Surrogate-model predictions

At the estimated r²SCAN+rVV10 level, the hexagonal Sr(0001)/orthorhombic TiGe$_{2}$(010) interface shows a work of separation of 1.7 J/m².

According to estimated r²SCAN+rVV10, Im-3m Mo(110) on Pnma Ir2Si(100) has a work of separation of 5.3 J/m².

According to estimated r²SCAN+rVV10, P63/mmc Cd(10-10) on Pnma NaMgF3(001) (remark: this method failed a lab check: work of separation) has a work of separation of 0.3 J/m².

At the estimated r²SCAN+rVV10 level, Fm-3m PbSe(110) on F-43m InAs(110) shows a work of separation of 0.9 J/m².

At the estimated r²SCAN+rVV10 level, I-4 Ti3Ge(110) on Pnma TiSi(110) shows a work of separation of 3.1 J/m².

At the estimated r²SCAN+rVV10 level, the rhombohedral CaUO$_{4}$(01$\bar{1}$2)/rhombohedral Sb$_{2}$Te$_{3}$(0001) interface shows a work of separation of 0.2 J/m².

According to estimated r²SCAN+rVV10, the monoclinic Ta$_{2}$Se$_{3}$(10$\bar{1}$)/hexagonal WC(10$\bar{1}$0) interface has a work of separation of 0.6 J/m².

According to estimated r²SCAN+rVV10, the rhombohedral B$_{6}$P(0001)/rhombohedral LaAlO$_{3}$(0001) interface has a work of separation of 2.3 J/m².

At the estimated r²SCAN+rVV10 level, the cubic KCl(100)/cubic C(111) interface shows a work of separation of 0.4 J/m².

According to estimated r²SCAN+rVV10, the rutile IrO$_{2}$(110)/cubic YZn(100) interface has a work of separation of 5.7 J/m².

According to estimated r²SCAN+rVV10, Im-3m Nb(110) on Fm-3m NdSb(100) has a work of separation of 2.2 J/m².

At the estimated r²SCAN+rVV10 level, the hexagonal NiAs(10$\bar{1}$1)/fcc Ni(100) interface shows a work of separation of 3.6 J/m².

At the estimated r²SCAN+rVV10 level, the hexagonal HfB$_{2}$(10$\bar{1}$1)/fluorite-type HgF$_{2}$(110) interface (remark: this method failed a lab check: work of separation) shows a work of separation of 3.5 J/m².

According to estimated r²SCAN+rVV10, a Pt(111) coating on MnP-type NiGe(210) (remark: this method has passed no lab check, and failed one on pairs that react) has a work of separation of 3.4 J/m².

At the estimated r²SCAN+rVV10 level, Pnma IrGe(011) on Pm-3m Ti3AlC(100) shows a work of separation of 3.4 J/m².

At the estimated r²SCAN+rVV10 level, Fm-3m Mg2Sn(111) on P-62m CaAgAs(10-10) shows a work of separation of 1.2 J/m².